Machine-learned estimates follow: all values approximate what the named method would give, and none is a calculation or measurement. Some random noise has been added.

Density functional theory with ML-estimated HSE06 puts the association energy (neutral defects, isolated defects minus complex) for sulfur replacing germanium paired with strontium replacing silicon in zinc-blende SiGe (#216, an ordered alloy) at about 3.2 eV.
If you need the binding energy of the complex (energy cost of separating the pair) for neutral pair from neutral constituents for a complex of substitutional Ga and a B interstitial in silicon (Si), ML-estimated HSE06 gives about 1.3 eV.
The ML-estimated HSE06 result for the binding energy for neutral pair from neutral constituents (isolated defects minus complex) of interstitial H next to interstitial Ta in diamond-cubic Ge (Fd-3m) is 2.0 eV.
For a pair made of a substitutional Ba dopant and a substitutional Ti dopant in diamond cubic Si (Fd-3m), the ML-estimated HSE06 E<sub>bind</sub> (positive means attraction) for neutral defects is about 2.8 eV.
We report the ML-estimated HSE06 binding energy (positive if they attract) (between neutral defects) for interstitial Ag next to interstitial Pd in diamond cubic Si (Fd-3m) as about 1.18 eV.
As for a Hf–Zn defect pair (Hf_i–Zn_Si) in diamond cubic Si, the binding energy (positive if they attract) (between neutral defects) with ML-estimated HSE06 comes out at 2.21 eV.
In the case of In incorporated on the Si sublattice adjacent to Cd incorporated on the Si sublattice in zinc-blende SiGe (atomically ordered alloy), the binding energy (positive if they attract) (between neutral defects) from ML-estimated HSE06 is 0.6 eV.
For reference, the ML-estimated HSE06 interstitial trapping energy (energy before capture minus energy after, neutral charge states throughout) for the N2V cluster in diamond-cubic Ge (Fd-3m) with the sodium interstitial attached is 3.00 eV.
ML-estimated HSE06 predicts the binding energy of the complex for neutral pair from neutral constituents (energy released on pairing) for the Mg$_\text{Si}$–Fe$_\text{Si}$ complex in silicon (Si) to be 0.8 eV.
ML-estimated HSE06 puts the association energy (neutral defects, positive means attraction) for Sr on Si's site next to interstitial Mn in diamond cubic Si (Fd-3m) at about 2.77 eV.
The neutral-interstitial binding energy obtained with ML-estimated HSE06 for the complex formed when the nitrogen interstitial joins a vacancy whose nearest neighbours include three Be in α-germanium is about 4.54 eV.
